Estimates, from a fitted model

ML-estimated Hill shear modulus [GPa]
Er1.8Fe0.2Mn2Se2O3 = 40.0
B0.75Ga0.25PPb4O8 = 22.7
Zn3BP3 = 47.0
Zn3P3IO10 = 28.1
orthorhombic Ba0.5Sr0.5Au (#62) = 14.9
Ba0.92Ni4Sn6.1Sb5.9 = 44.6
Eu0.42Ni4Sb8.7Sn3.3 = 42.2
Ni3H = 74
SbGeCu = 31.8
Mo5Si2.95Ge0.05 = 126
SrH4SO6 = 15.2
CsTbW2O8 = 38.9
cubic BaCsF3 (#221) = 16.8
DyFe0.62Mn1.38 = 39.1
SrICl = 13.8
Cu4YSi = 56
Sr4P2O9 = 43.3
Co2Ni = 83
Ga6N = 42.3
Al2Yb2SrO7 = 98
Ti0.96Ga0.04 = 46.1
ZrGe = 75
CoMo = 90
B2Nd = 112